In place of calculations or measurements, all entries below give a machine-learned model's estimate of what the named method would yield. Some random noise has been added.

Within ML-estimated HSE06, the pairing energy (positive if bound) for neutral pair from neutral constituents for interstitial C next to interstitial H in zinc-blende SiGe (F-43m, an ordered alloy) comes to 2.4 eV.
Here the pair binding energy (energy released on pairing) for neutral defects for Pd on Ge's site next to interstitial Pd in diamond-cubic Ge (Fd-3m) is given by ML-estimated HSE06 as 1.46 eV.
ML-estimated HSE06 predicts the vacancy-dopant cluster binding energy (amount by which the neutral cluster lies below all its isolated neutral parts) for a cluster of three Sb and one Se substituted next to a vacancy in diamond-cubic Ge to be 6.5 eV.
In the case of the Ti-Hf pair (Ti$_{Ge}$–Hf$_{i}$) in germanium, the complex binding energy (> 0 is attractive) for neutral pair from neutral constituents from ML-estimated HSE06 is 1.4 eV.
Going by ML-estimated HSE06, the binding energy of the added interstitial for the silver interstitial trapped by a dopant-vacancy complex of composition Sb3V in diamond cubic Si (remark: all defects neutral) should be 3.0 eV.
For interstitial fluorine attached to a vacancy decorated with one Se on adjacent substitutional sites in diamond cubic silicon (remark: all defects neutral), the interstitial trapping energy at the ML-estimated HSE06 level of theory is 2.7 eV.
The value we adopt for the ML-estimated HSE06 interstitial binding energy (relative to the existing neutral cluster and a distant neutral interstitial, positive if bound) of the defect in diamond cubic Si (Fd-3m) made by adding an interstitial silver atom to a single As4V defect is 3.2 eV.
For the W_i–Ni_i pair in zinc-blende SiGe (F-43m, an ordered alloy), the complex binding energy for neutral pair from neutral constituents (positive = bound) expected from ML-estimated HSE06 is about 1.0 eV.
For a Mn–N defect pair (Mn_Ge–N_Ge) in zinc blende Si0.5Ge0.5 (F-43m, ordered mixed crystal), ML-estimated HSE06 gives the pair binding energy for neutral pair from neutral constituents (positive if bound) as about 2.0 eV.
The interstitial trapping energy that ML-estimated HSE06 assigns to Si containing one hydrogen atom in an interstitial position attached to a monovacancy with three B substituted in its first shell (remark: all defects neutral) is 2.6 eV.
The ML-estimated HSE06 interstitial trapping energy (energy before capture minus energy after, neutral charge states throughout) for the As4V complex in diamond-cubic germanium (Fd-3m) with interstitial platinum attached is 2.7 eV.
For the complex formed when the Na_i defect joins a vacant site bordered by four Te in substitutional positions in Si-I (remark: all defects neutral), the incremental interstitial binding energy at the ML-estimated HSE06 level of theory is about 0.7 eV.
Note on one niobium atom in an interstitial position trapped by a dopant-vacancy complex of composition PV in diamond-cubic Ge (Fd-3m): incremental binding energy (separate cluster and interstitial minus the combined complex, all neutral) with ML-estimated HSE06 is 3.3 eV.
For the Cu–Li complex (Cu_i–Li_Ge) in zinc-blende GeSi (chemically ordered alloy), the ML-estimated HSE06 pair binding energy (neutral defects, energy cost of separating the pair) is 3.40 eV.
